# Estimates from a network trained on simulations for materials that may not exist

With ML-r2SCAN, we obtain for the Pd–Cr antisite pair in CrPd14Cu (#123) (charge: 0) an energy to exchange two nearby atoms of -0.06 eV.

With an ML model of the study of adsorption in HSE06 (starting from r²SCAN's structures), we obtain for the (11-1) surface plane of Dy14In2O23(O2) (#1) an adsorption energy of F by HSE06 of 0.34 eV.